{"formula": "TiNb2O7", "sg": "P-1", "xc": "ML-r2SCAN+U", "Debye temperature of the mean phonon frequency [K]": 738}
{"formula": "Rh2IrTi12La", "sg": "P2_1, no. 4", "xc": "ML-r2SCAN", "Debye temperature of the mean phonon frequency [K]": 339}
{"formula": "double perovskite TaCrCa2O6", "xc": "ML-r2SCAN+U", "Debye temperature of the mean phonon frequency [K]": 687}
{"formula": "ReTe8Se7O32", "sg": "P1", "xc": "ML-r2SCAN", "Debye temperature of the mean phonon frequency [K]": 654}
{"formula": "MnCoF6", "sg": "R-3", "xc": "ML-r2SCAN+U", "Debye temperature of the mean phonon frequency [K]": 609}
{"formula": "Ba2Nb4H14C22Cl2O9", "sg": "P1, no. 1", "xc": "ML-r2SCAN", "Debye temperature of the mean phonon frequency [K]": 1673}
{"formula": "MgBa2S3", "sg": "Pnma, no. 62", "xc": "ML-r2SCAN+rVV10", "Debye temperature of the mean phonon frequency [K]": 337}
{"formula": "TiCaF6", "sg": "P63/m", "xc": "ML-r2SCAN+U", "Debye temperature of the mean phonon frequency [K]": 560}
{"formula": "Cr5NaO8", "sg": "C2/m, no. 12", "xc": "ML-r2SCAN", "Debye temperature of the mean phonon frequency [K]": 763}
{"formula": "CuMn2InS4", "sg": "I-42m", "xc": "ML-r2SCAN+rVV10", "Debye temperature of the mean phonon frequency [K]": 380}
{"formula": "Sc4Y3BiO12", "sg": "Pm, no. 6", "xc": "ML-r2SCAN", "Debye temperature of the mean phonon frequency [K]": 627}
{"formula": "In5As2PSe3", "sg": "Pmm2, no. 25", "xc": "ML-r2SCAN", "Debye temperature of the mean phonon frequency [K]": 285}